Machine-learning estimates, not calculations

alpha-Al₂O₃, F-O pair (F_O–Oᵢ)
functional: ML-estimated HSE06 hybrid DFT
remark: shallow levels aren't counted
transition level above valence band (+1/-1): 3.33 eV

baddeleyite-type HfO₂, Na-Ni pair (Naᵢ–Niᵢ)
functional: ML-predicted HSE06 hybrid DFT
remark: shallow levels aren't counted
transition level above valence band (0/-1): 5.09 eV

GaSb, La-O pair (La_Ga–O_Sb)
functional: estimated HSE06 hybrid DFT
remark: shallow levels aren't counted
transition level above valence band (+1/0): 0.35 eV

C [Fd-3m], Mg on C's site next to interstitial Cl
functional: surrogate HSE06 hybrid DFT
remark: shallow levels aren't counted
transition level above valence band (+2/+1): 0.13 eV

cubic Sc₂O₃ [Ia3̄], Si-Fe pair (Si_Sc–Feᵢ)
functional: ML-predicted HSE06 hybrid DFT
remark: shallow levels aren't counted
transition level above valence band (+1/-1): 4.8 eV

sinoite (Si₂N₂O), C-Y pair (C_Si–Y_Si)
functional: ML-HSE06 hybrid DFT
remark: shallow levels aren't counted
transition level above valence band (-1/-3): 5.88 eV

quartz (SiO₂) [P3₂21], Re-Fe pair (Re_Si–Feᵢ)
functional: ML-predicted HSE06 hybrid DFT
remark: shallow levels aren't counted
transition level above valence band (+3/+2): 1.21 eV

zinc-blende GaAs [F-43m], Cl on As's site next to Sn on Ga's site
functional: ML-estimated HSE06 hybrid DFT
remark: shallow levels aren't counted
transition level above valence band (+1/-1): 1.3 eV

diamond cubic Si [Fd-3m], P on Si's site next to Pd on Si's site
functional: estimated HSE06 hybrid DFT
remark: shallow levels aren't counted
transition level above valence band (0/-1): 1.01 eV

hafnon (HfSiO₄), Na-H pair (Na_Si–Hᵢ)
functional: ML-predicted HSE06 hybrid DFT
remark: shallow levels aren't counted
transition level above valence band (+1/0): 1.18 eV

monoclinic ZrO₂, P-vacancy pair (P_O–V_O)
functional: ML-predicted HSE06 hybrid DFT
remark: shallow levels aren't counted
transition level above valence band (+7/+5): 1.78 eV

wurtzite BeO [P63mc], B on Be's site next to In on Be's site
functional: ML-predicted HSE06 hybrid DFT
remark: shallow levels aren't counted
transition level above valence band (-4/-5): 9.4 eV

3C-SiC [F-43m], N on Si's site next to interstitial F
functional: estimated HSE06 hybrid DFT
remark: shallow levels aren't counted
transition level above valence band (+2/0): 0.47 eV

ZnTe [F-43m], K on Zn's site next to interstitial vanadium (V, which isn't a vacancy)
functional: ML-HSE06 hybrid DFT
remark: shallow levels aren't counted
transition level above valence band (0/-1): 2.16 eV

GaN, Cu-Cr pair (Cu_Ga–Crᵢ)
functional: ML-HSE06 hybrid DFT
remark: shallow levels aren't counted
transition level above valence band (+2/+1): 0.31 eV

2H-MoS₂, Ti-Li pair (Ti_Mo–Liᵢ)
functional: estimated HSE06 hybrid DFT
remark: shallow levels aren't counted
transition level above valence band (0/-1): 0.19 eV

hexagonal La2O3 [P-3m1], Mg on La's site next to interstitial H
functional: ML-estimated HSE06 hybrid DFT
remark: shallow levels aren't counted
transition level above valence band (0/-2): 3.65 eV

ZnO, Li-Te pair (Li_Zn–Te_O)
functional: ML-predicted HSE06 hybrid DFT
remark: shallow levels aren't counted
transition level above valence band (+4/+1): 0.44 eV

h-BN, C-Hf pair (C_B–Hf_B)
functional: estimated HSE06 hybrid DFT
remark: shallow levels aren't counted
transition level above valence band (+1/0): 3.58 eV

CdTe, As-Ti pair (As_Te–Ti_Cd)
functional: ML-estimated HSE06 hybrid DFT
remark: shallow levels aren't counted
transition level above valence band (0/-1): 1.19 eV

zinc-blende InP [F-43m], F on P's site next to N on P's site
functional: ML-predicted HSE06 hybrid DFT
remark: shallow levels aren't counted
transition level above valence band (+2/+1): 0.85 eV

zinc-blende SiGe [F-43m], Ba on Ge's site next to vanadium (V, which isn't a vacancy) on Ge's site, an ordered alloy
functional: surrogate HSE06 hybrid DFT
remark: shallow levels aren't counted
transition level above valence band (+2/+1): 0.02 eV

tetragonal rutile SnO₂, Cl-Ni pair (Clᵢ–Niᵢ)
functional: ML-estimated HSE06 hybrid DFT
remark: shallow levels aren't counted
transition level above valence band (+3/+2): 1.56 eV

beta-Ga₂O₃, K-Zn pair (K_Ga–Zn_Ga)
functional: ML-estimated HSE06 hybrid DFT
remark: shallow levels aren't counted
transition level above valence band (-1/-2): 1.87 eV